ML estimates for possibly hypothetical materials (not simulated directly)

compound & symmetry & case & theory & remark & result \\
\hline
Dy12Al11AsN24 & Pm, no. 6 & (10-1) surface plane & ML-DFT-r2SCAN & - & γ_surf 1.59 J m-2 \\
BaMn2OTe2 & Pmmn, no. 59 & - & ML-DFT-HSE06 & - & estimated Eg 2.37 eV \\
Ga3AlAs4 & P-43m & Mn on Ga's site, in the growth that favours it most & ML-r2SCAN with HSE06 band edges & further charges may be stable & ΔHf (EF = E_VBM + Eg/2) 0.42 eV \\
PbTiO3/K0.5Ag0.5TaO3 on LSAT(001) & - & - & an ML model of a dielectric-dependent hybrid + spin-orbit coupling & this method failed a lab check & hole barrier from PbTiO3 into K0.5Ag0.5TaO3 0.87 eV \\
Y12Cu6Pb & Im-3, no. 204 & - & ML-DFT-r2SCAN & - & estimated Eg 0.00 eV \\
CuInZrS3 & P21/m & (20-1) surface, from the bulk band edges & ML-DFT-HSE06 & - & IP 4.95 eV \\
SbNOF6 & Pa-3, no. 205 & - & ML-r2SCAN+rVV10 & - & modulus of elasticity in shear 10.9 GPa \\
Sr(NH3)2Cl2 & C2/m & - & ML-r2SCAN+rVV10 & - & estimated Eg 5.44 eV \\
Mg4MnS5 & I-4 & - & ML-r2SCANh & - & ΔEf -1.57 eV atom⁻¹ \\
BaSnO3/SrZrO3, pseudomorphic on BaSnO3(001) & - & - & an ML model of a dielectric-dependent hybrid + spin-orbit coupling & this method failed a lab check & hole barrier from BaSnO3 into SrZrO3 0.00 eV \\
a-Sb38Se36Te26 & - & - & ML-r2SCAN with HSE06's shift & a learned potential made the glass; this method failed a lab check & estimated Tauc optical gap 0.98 eV \\
Ni3Se2(10-11)/Ge2Sb2Te5(0001) Schottky contact & - & - & ML-r2SCAN+rVV10 with HSE06 band edges & this method failed a lab check & ΦBn 0.09 eV \\